Estimates, from a fitted model

Columns: ML-estimated static dielectric constant ε(0); ML-estimated heat conductivity [W/(m K)]
FeMoClO3.68S0.32 is 8.0, 1.77
Li2.96K0.04TaB0.076O4.115 is 14.5, 2.05
Ca2CuWO6 is 20.2, 2.50
DyCoS3 (space group Pnma, no. 62) is 18.4, 2.33
NaPrZrO4 is 23.3, 2.30
K4Ti2OBr10 is 9.7, 0.493
Sr3CuO4 is 12.4, 3.09
PbSiSeS6 is 14.6, 0.93
Ca2Te4Pb2CO14 is 16.0, 0.98
Sr2PrSbO6 is 17.4, 2.08
LiAgMoO4 is 8.0, 1.18
Sr3SmTa3O12 is 28.3, 1.23
Sr0.7Ca0.3MnO3 is 39.5, 2.22
Ca2MgMoO6 is 19.7, 3.31
SrMoP2IrO11 is 8.8, 2.21
Sr5Si2CO11 (space group P21/c, no. 14) is 9.5, 1.52
Ba2Si2NiO7 is 8.8, 2.75
Cs6In2C3O12 is 8.5, 0.92
I2O7 is 7.6, 5.6
Pr2MnCoO6 (space group P21/c, no. 14) is 18.0, 2.58
Hf0.235Zr0.25Ti0.25Mn0.015Sn0.25O2 is 27.8, 3.11
KFe(OH)3·3H2O is 6.6, 1.64
Ni0.7Cr0.3WO4 is 14.7, 3.38
CsVS2O7 is 7.1, 1.76
V2S2O9 is 6.9, 5.01
Zn3H14S3N2O16 is 6.4, 1.07
SrTbGaO4 is 16.3, 2.76
HoYbO3 is 20.0, 3.68
Cd0.77Mn0.23Te is 10.1, 1.95
Ru12O29 is 22.1, 11.0
SrCd2Si6N10 is 11.9, 5.8
BaGaSi4Te3N5 is 11.5, 3.11